Surrogate-model predictions

Fm-3m HfN (100)/Fm-3m YP (100) stack
functional: ML-estimated r2SCAN+rVV10
work of separation: 1.31 J/m²

Re(0001) on ScPO4(100) (zircon structure)
functional: ML-estimated r2SCAN+rVV10
remark: this method failed a lab check: a work of adhesion's change between two substrates
work of separation: 0.81 J/m²

Pnma HfSi (001)/R-3m MgAl₂Se₄ (0001) stack
functional: ML-estimated r2SCAN+rVV10
remark: this method failed a lab check: work of separation
work of separation: 0.65 J/m²

P6₃/mmc Hf₂S (10-10)/P-3m1 TiTe₂ (0001) stack
functional: ML-estimated r2SCAN+rVV10
work of separation: 0.62 J/m²

P4/nmm ZrS (001)/Pna2₁ CdP₂ (110) stack
functional: ML-estimated r2SCAN+rVV10
remark: this method failed a lab check: work of separation
work of separation: 0.5 J/m²

Fm-3m LaMg₃ (110)/I4/mcm W₂B (101) stack
functional: ML-estimated r2SCAN+rVV10
work of separation: 3.02 J/m²

Pnma Co₂Si (001)/I4/mcm CoSn₂ (110) stack
functional: ML-estimated r2SCAN+rVV10
work of separation: 2.55 J/m²

Li (110) coating on MoO₃ (100)
functional: ML-estimated r2SCAN+rVV10
remark: this method failed a lab check: a work of adhesion's change between two substrates
work of separation: 4.1 J/m²

I4/mmm Y₂BiO₂ (001)/I4/mmm In (101) stack
functional: ML-estimated r2SCAN+rVV10
work of separation: 1.99 J/m²

I4/mmm ZrAl₃ (101)/P-62m TaN (10-10) stack
functional: ML-estimated r2SCAN+rVV10
work of separation: 3.58 J/m²

P6/mmm LaZn₅ (0001)/P4/mmm MnPt (110) stack
functional: ML-estimated r2SCAN+rVV10
work of separation: 3.19 J/m²

Pm-3m TiRu (110)/Pm-3m PaIr₃ (100) stack
functional: ML-estimated r2SCAN+rVV10
work of separation: 5.3 J/m²

C2/c Y₂SiO₅ (10-1)/P6₃mc CuI (10-10) stack
functional: ML-estimated r2SCAN+rVV10
work of separation: 0.46 J/m²

Fm-3m Cu (110)/P2₁/m NbSe₃ (10-1) stack
functional: ML-estimated r2SCAN+rVV10
work of separation: 1.2 J/m²

R-3m NaRhO₂ (10-14)/I-4 ZnGa₂Te₄ (100) stack
functional: ML-estimated r2SCAN+rVV10
work of separation: 0.5 J/m²

Pca2₁ ZrO₂ (110)/Pna2₁ LiB₃O₅ (100) stack
functional: ML-estimated r2SCAN+rVV10
work of separation: 1.89 J/m²

Fm-3m Rh (100)/Fd-3m YRh₂ (110) stack
functional: ML-estimated r2SCAN+rVV10
work of separation: 4.06 J/m²

Pm-3m ScRh₃ (100)/Cmc2₁ Bi₂SiO₅ (100) stack
functional: ML-estimated r2SCAN+rVV10
remark: this method failed a lab check: work of separation
work of separation: 3.01 J/m²

Pt₃Sn (111) coating on BaO-terminated BaSnO₃ (001)
functional: ML-estimated r2SCAN+rVV10
remark: this method failed a lab check: a work of adhesion's change between two substrates
work of separation: 0.76 J/m²

I41/amd Mo2N(001) on P63mc CdSe(10-10)
functional: ML-estimated r2SCAN+rVV10
remark: this method failed a lab check: work of separation
work of separation: 1.6 J/m²

P-3m1 Ni₂In₃ (0001)/R3m MoS₂ (0001) stack
functional: ML-estimated r2SCAN+rVV10
remark: this method failed a lab check: work of separation
work of separation: 0.5 J/m²

Pbcn MgTe₂O₅ (010)/R-3m RbErS₂ (0001) stack
functional: ML-estimated r2SCAN+rVV10
work of separation: 0.37 J/m²

Pnma MoGe₂ (101)/Pnma IrGe (011) stack
functional: ML-estimated r2SCAN+rVV10
work of separation: 3.19 J/m²

Pm-3n Nb3Au(111) on Fd-3m Bi2Ru2O7(111)
functional: ML-estimated r2SCAN+rVV10
work of separation: 4.84 J/m²

P6/mmm MgB2(0001) on P-3m1 Rb2PtC2(11-20)
functional: ML-estimated r2SCAN+rVV10
remark: this method failed a lab check: work of separation
work of separation: 1.25 J/m²

Co (0001) coating on Al₂SiO₅ (101)
functional: ML-estimated r2SCAN+rVV10
remark: this method failed a lab check: a work of adhesion's change between two substrates
work of separation: 0.98 J/m²

Pbcn W₂C (101)/Fm-3m Co₂FeGa (111) stack
functional: ML-estimated r2SCAN+rVV10
work of separation: 5.24 J/m²

P-3m1 NiTe2(0001) on P-3m1 ZrTe2(0001)
functional: ML-estimated r2SCAN+rVV10
work of separation: 0.44 J/m²

R-3m RbLaO₂ (0001)/I4₁/amd YVO₄ (100) stack
functional: ML-estimated r2SCAN+rVV10
work of separation: 0.53 J/m²

Fd-3m LuRh2(100) on C2221 Y3TaO7(010)
functional: ML-estimated r2SCAN+rVV10
remark: this method failed a lab check: work of separation
work of separation: 2.37 J/m²

P6/mmm ThNi2(10-11) on Fm-3m Pt(100)
functional: ML-estimated r2SCAN+rVV10
work of separation: 4.66 J/m²

Cmcm NbB(010) on P3221 SiO2(10-10)
functional: ML-estimated r2SCAN+rVV10
remark: this method failed a lab check: work of separation
work of separation: 3.58 J/m²